| Crystal | Symmetry | Theory | Electron polaron mass [m_e] |
|---|---|---|---|
| Hg4B6O12Se | P-1 | ML-r²SCAN | 0.77 |
| ZnInCoSeS3 | P1 | ML-r²SCAN | 1.50 |
| InAl3P4 | P-43m | ML-r²SCAN | 0.42 |
| C2H8N4O4Se | P-1 | ML-r2SCAN+rVV10 and r2SCAN | 8.0 |
| Ra3TeS2 | P-3m1 | ML-r2SCAN+rVV10 and r2SCAN | 0.62 |
| rhombohedral Ba2BiTaO6 | - | ML-r²SCAN | 0.88 |
| Zn2TeS | I-42d | ML-r2SCAN+rVV10 and r2SCAN | 0.158 |
| BaTiN2 | Cmce | ML-r²SCAN | 1.07 |
| InAsO4 | I-4 | ML-r²SCAN | 0.73 |
| Na3Y3PaS8 | P21 | ML-r²SCAN | 1.58 |
| BaSrCdAsP | Cmc21 | ML-r2SCAN+rVV10 and r2SCAN | 0.224 |
| MgGa2Te4 | I-4 | ML-r2SCAN+rVV10 and r2SCAN | 0.43 |
| Cs2SCl4 | P4/mmm | ML-r2SCAN+rVV10 and r2SCAN | 5.0 |
| Rb5Li6In11O22 | C2 | ML-r²SCAN | 0.50 |
| SrCaTeO6 | P312 | ML-r2SCAN+U | 1.75 |
| Sr6CaHf(BO3)6 | R-3 | ML-r²SCAN | 2.39 |
| Mg2BeBr2F4 | Ibam | ML-r2SCAN+rVV10 and r2SCAN | 0.80 |
| Hf3CrCu8Se9O3 | Cc | ML-r²SCAN | 1.81 |
| Sr6MgHf(BO3)6 | R-3 | ML-r²SCAN | 4.5 |
| Sb2S3 | P-1 | ML-r2SCAN+rVV10 and r2SCAN | 0.80 |
| Rb4B9S9 | P-1 | ML-r2SCAN+rVV10 and r2SCAN | 3.57 |
| Ba3Ca3Mn2ZnN6 | Cmcm | ML-r2SCAN+rVV10 and r2SCAN | 1.41 |
| Ba3RaMg4F16 | Cm | ML-r²SCAN | 1.86 |
| Nd3BO3As2 | Pnma | ML-r²SCAN | 0.85 |